Q: What does ML-r²SCAN+rVV10 with HSE06 band edges give for an Im-3m Cs(110)/R-3m KLaO2(10-14) stack (remark: this method failed a lab check)?
A: The n-type SBH is 1.7 eV.

Task: estimate the ML-r²SCAN+rVV10 with HSE06 band edges result for an I4/mmm TiAl3(112)/Pmc21 AlGaN2(110) [wurtzite (10-10)] stack, coincidence cell 2 (remark: this method failed a lab check).
Answer: n-type SBH 1.7 eV

Task: estimate the ML-r²SCAN+rVV10 with HSE06 band edges result for a Pm-3m ZrRh3(110)/R-3m Bi2Te2S(0001) stack (remark: this method failed a lab check).
Answer: n-type SBH -0.5 eV

Q: What does ML-r²SCAN+rVV10 with HSE06 band edges give for an I4/mmm Pt2Si(100)/I41/amd BaCu2O2(101) stack (remark: this method failed a lab check)?
A: The n-type SBH is 1.7 eV.

Task: estimate the ML-r²SCAN+rVV10 with HSE06 band edges result for a P-6m2 MoC(10-10)/P-31m InSiTe3(0001) stack (remark: this method failed a lab check).
Answer: n-type SBH 0.2 eV

Task: estimate the ML-r²SCAN+rVV10 with HSE06 band edges result for a P63/mmc La(0001)/Pnma LaGaO3(110) stack (remark: this method failed a lab check).
Answer: n-type SBH 1.4 eV

Task: estimate the ML-r²SCAN+rVV10 with HSE06 band edges result for I41/amd Mo2N(001) on I4/mmm Pr2O2Te(102) (remark: this method failed a lab check; 4f levels left out).
Answer: n-type SBH 0.8 eV

Q: What does ML-r²SCAN+rVV10 with HSE06 band edges give for Fm-3m ZrN(100) on P2/c LuTaO4(11-1) (remark: this method failed a lab check)?
A: The n-type SBH is 0.8 eV.

Task: estimate the ML-r²SCAN+rVV10 with HSE06 band edges result for a P6422 TaSi2(10-10)/P-4m2 HgCdTe2(100) [zincblende (110)] stack (remark: this method failed a lab check).
Answer: n-type SBH -0.3 eV

Q: What does ML-r²SCAN+rVV10 with HSE06 band edges give for a Pnnm CrB4(100)/F-43m BeSe(100) stack (remark: this method failed a lab check)?
A: The n-type SBH is 1.8 eV.

Q: What does ML-r²SCAN+rVV10 with HSE06 band edges give for a Fm-3m Cu(111)/P42/mnm SnO2(101) stack, coincidence cell 4 (remark: this method failed a lab check)?
A: The n-type SBH is 0.1 eV.

Q: What does ML-r²SCAN+rVV10 with HSE06 band edges give for a R32 Ni3Se2(10-11)/Fd-3m ZnGa2O4(100) stack, coincidence cell 4 (remark: this method failed a lab check)?
A: The n-type SBH is 0.7 eV.

Task: estimate the ML-r²SCAN+rVV10 with HSE06 band edges result for Fm-3m VH2(111) on Pbcn Rh2O3(100) (remark: this method failed a lab check).
Answer: n-type SBH 1.1 eV

Task: estimate the ML-r²SCAN+rVV10 with HSE06 band edges result for a P6322 Ni3N(0001)/F-43m AlP(110) stack (remark: this method failed a lab check).
Answer: n-type SBH 0.6 eV

Task: estimate the ML-r²SCAN+rVV10 with HSE06 band edges result for a P63/mmc Ti2InN(0001)/F-43m LiZnP(110) stack (remark: this method failed a lab check).
Answer: n-type SBH 0.5 eV

Q: What does ML-r²SCAN+rVV10 with HSE06 band edges give for I4/mmm ZrH2(101) on P4/nmm NdSF(001) (remark: this method failed a lab check; 4f levels left out)?
A: The n-type SBH is -0.3 eV.

Q: What does ML-r²SCAN+rVV10 with HSE06 band edges give for Pm-3m AuZn(110) on Cmc21 Cs2S3(110) (remark: this method failed a lab check)?
A: The n-type SBH is 1.6 eV.

Task: estimate the ML-r²SCAN+rVV10 with HSE06 band edges result for an I41/amd Sn(100)/Pnma SrV2O6(001) stack (remark: this method failed a lab check).
Answer: n-type SBH 0.6 eV

Task: estimate the ML-r²SCAN+rVV10 with HSE06 band edges result for a P-3m1 Ti2O(0001)/I-42d CuGaTe2(103) stack (remark: this method failed a lab check).
Answer: n-type SBH 0.8 eV

Task: estimate the ML-r²SCAN+rVV10 with HSE06 band edges result for an I41/amd Mo2N(001)/Pm-3m Ca3SnO(100) stack, coincidence cell 3 (remark: this method failed a lab check).
Answer: n-type SBH 0.8 eV

Task: estimate the ML-r²SCAN+rVV10 with HSE06 band edges result for Pm-3m NiAl(110) on I41/amd LuVO4(100) (remark: this method failed a lab check).
Answer: n-type SBH 0.4 eV

Task: estimate the ML-r²SCAN+rVV10 with HSE06 band edges result for a Fm-3m Pt(111)/P-31m SrSb2O6(10-11) stack (remark: this method failed a lab check).
Answer: n-type SBH 1.6 eV

Q: What does ML-r²SCAN+rVV10 with HSE06 band edges give for Pm-3m AuZn(111) on Pm-3m KMgF3(100), fit 2 (remark: this method failed a lab check)?
A: The n-type SBH is 4.0 eV.

Task: estimate the ML-r²SCAN+rVV10 with HSE06 band edges result for P6422 TaSi2(10-10) on P43212 ZnP2(001) (remark: this method failed a lab check).
Answer: n-type SBH 0.9 eV

Task: estimate the ML-r²SCAN+rVV10 with HSE06 band edges result for a P63/mmc La(0001)/F-43m InP(111)B stack (remark: this method failed a lab check).
Answer: n-type SBH 0.3 eV

Q: What does ML-r²SCAN+rVV10 with HSE06 band edges give for a P213 CoSi(111)/P-3m1 BaMg2Sb2(10-11) stack (remark: this method failed a lab check)?
A: The n-type SBH is 0.5 eV.

Task: estimate the ML-r²SCAN+rVV10 with HSE06 band edges result for a P63/mmc Ru(0001)/P-3m1 Pr2O2Se(01-11) stack (remark: this method failed a lab check; 4f levels left out).
Answer: n-type SBH 1.2 eV

Q: What does ML-r²SCAN+rVV10 with HSE06 band edges give for a C2/m Hf2Te(001)/Fdd2 Ag2O3(010) stack (remark: this method failed a lab check)?
A: The n-type SBH is 0.3 eV.

Task: estimate the ML-r²SCAN+rVV10 with HSE06 band edges result for Im-3m Nb(110) on C2/c BiO2(100) (remark: this method failed a lab check).
Answer: n-type SBH 0.3 eV

Task: estimate the ML-r²SCAN+rVV10 with HSE06 band edges result for a P-6m2 NbN(10-11)/Pnma WO3(100) stack (remark: this method failed a lab check).
Answer: n-type SBH -0.3 eV

Task: estimate the ML-r²SCAN+rVV10 with HSE06 band edges result for an Im-3m Nb(110)/P4/nmm LaOF(001) stack (remark: this method failed a lab check).
Answer: n-type SBH 2.5 eV

Q: What does ML-r²SCAN+rVV10 with HSE06 band edges give for a P63/mmc Hf2S(0001)/R-3m B(10-11) stack (remark: this method failed a lab check)?
A: The n-type SBH is 1.2 eV.